Estimated by a model fitted to DFT

Q: What does surrogate HSE06 give for the Ni interstitial and a single Mn interstitial on neighbouring sites in 2H-WS2 (space group P63/mmc) (remark: shallow levels aren't counted)?
A: The +1/0 thermodynamic level (from VBM) is 1.21 eV.

Q: What does ML-HSE06 give for Hf at a site normally held by Al paired with an interstitial Be atom at nearest-neighbour distance in alpha-Al2O3 (space group R-3c) (remark: shallow levels aren't counted)?
A: The location of ε(+1/0) above the valence band edge is 6.57 eV.

Q: What does ML-estimated HSE06 give for substitutional Ca on the Ge site paired with Sr at a site normally held by Ge at nearest-neighbour distance in rutile GeO2 (remark: shallow levels aren't counted)?
A: The ε(-3/-4) referenced to the valence band edge is 2.63 eV.

Task: estimate the surrogate HSE06 result for one Cu atom in an interstitial position directly beside substitutional Nb on the Hf site in monoclinic HfO2 (space group P21/c) (remark: shallow levels aren't counted).
Answer: transition level above valence band (0/-2) 5.13 eV

Task: estimate the estimated HSE06 result for the 1NN complex of Hf occupying one O site with substitutional Ta on the Hf site in HfZrO4 (space group Pc) (an ordered alloy) (remark: shallow levels aren't counted).
Answer: +7/+5 level relative to the VBM 2.23 eV

Task: estimate the surrogate HSE06 result for the Pt_Si substitutional defect and Ti substituting for Si on neighbouring sites in silicon (remark: shallow levels aren't counted).
Answer: position of the +2/+1 level above the VBM 0.02 eV

Q: What does ML-predicted HSE06 give for the first-neighbour pair formed by substitutional B on the Zr site and one Hf atom in place of a host Zr atom in monoclinic ZrO2 (remark: shallow levels aren't counted)?
A: The -2/-3 charge-state transition energy above the VBM is 5.18 eV.

Q: What does estimated HSE06 give for Re at an Al site paired with Y substituting for Al in wurtzite AlN (space group P63mc) (remark: shallow levels aren't counted)?
A: The ε(-1/-2) referenced to the valence band edge is 5.58 eV.

Q: What does estimated HSE06 give for a Be_Si substitution next to La at a C site in 3C-SiC (remark: shallow levels aren't counted)?
A: The +3/+2 ionization level above the VBM is 0.17 eV.

Q: What does ML-HSE06 give for a C_O substitution next to a Li_i interstitial in cubic Y2O3 (space group Ia-3) (remark: shallow levels aren't counted)?
A: The transition level above valence band (+1/0) is 2.95 eV.

Task: estimate the ML-HSE06 result for a single N interstitial with C substituting for O as its nearest neighbour in α-quartz SiO2 (remark: shallow levels aren't counted).
Answer: thermodynamic charge transition level (+2/+1) from the valence band 0.98 eV

Q: What does ML-estimated HSE06 give for the Si-on-O substitution and the Ti_Ga substitutional defect side by side in β-Ga2O3 (remark: shallow levels aren't counted)?
A: The position of the +1/-1 level above the VBM is 3.16 eV.

Q: What does ML-HSE06 give for the nearest-neighbour pair of substitutional Li on the Ti site and H at an interstitial site in anatase TiO2 (space group I41/amd) (remark: shallow levels aren't counted)?
A: The thermodynamic 0/-2 level above the valence band is 1.44 eV.

Q: What does estimated HSE06 give for sulfur substituting for germanium next to an extra, interstitial potassium atom in germanium (remark: shallow levels aren't counted)?
A: The +1/0 thermodynamic level (from VBM) is 0.74 eV.

Task: estimate the estimated HSE06 result for Cd substituting for Ga next to the Na interstitial in wurtzite GaN (remark: shallow levels aren't counted).
Answer: transition level for +1/0 relative to the VBM 0.04 eV

Q: What does surrogate HSE06 give for magnesium in place of one boron atom paired with niobium in place of one boron atom in cubic BN (remark: shallow levels aren't counted)?
A: The energy of the 0/-1 transition above the valence band top is 4.41 eV.